Machine-learning estimates for possibly hypothetical materials.

ML-r2SCAN meta-GGA run on Mg5Zn3Ga12Cu7 [P4332] finished: reflectivity at 633 nm = 73 %
ML-r2SCAN meta-GGA run on Ca5Ge5Cu2 [C2/m, No. 12] finished: reflectivity at 633 nm = 44 %
ML-r2SCAN meta-GGA run on Cu8P [I4/mmm, No. 139] finished: reflectivity at 633 nm = 70 %
ML-r2SCAN meta-GGA run on Hf3TcCu2Zn3 [P-62m, No. 189] finished: reflectivity at 633 nm = 51 %
ML-r2SCAN meta-GGA run on Pd5Pt2Ru5 [C2/m] finished: reflectivity at 633 nm = 78 %
ML-r2SCAN meta-GGA run on Zr4AuC3 [P63/mmc] finished: reflectivity at 633 nm = 47 %
ML-r2SCAN meta-GGA run on TmOAg [Pnma, No. 62] finished: reflectivity at 633 nm = 50 %
ML-r2SCAN meta-GGA run on Ti2Fe3Co3Re9Sn [Pmmm, No. 47] finished: reflectivity at 633 nm = 62 %
ML-r²SCAN+rVV10 run on Rh2PS [Pm, No. 6] finished: reflectivity at 633 nm = 46 %
ML-r2SCAN meta-GGA run on Li2Sm3Mg3B3Rh9 [F-43m, No. 216] finished: reflectivity at 633 nm = 55 %
ML-r2SCAN meta-GGA run on La4NPdS2 [P2/m, No. 10] finished: reflectivity at 633 nm = 26 %
ML-r2SCAN meta-GGA run on CrZn2Si [P6_3/mmc, No. 194] finished: reflectivity at 633 nm = 50 %
ML-r2SCAN meta-GGA run on CaTiRu5Ge2 [I4/mmm, No. 139] finished: reflectivity at 633 nm = 52 %
ML-r2SCAN meta-GGA run on La6Y2ScTa3O24 [P-3m1, No. 164] finished: reflectivity at 633 nm = 9 %
ML-r2SCAN meta-GGA run on Ba2IrGa3 [P6_3/mmc, No. 194] finished: reflectivity at 633 nm = 47 %
ML-r2SCAN meta-GGA run on NiPtZn3 [C2/c, No. 15] finished: reflectivity at 633 nm = 60 %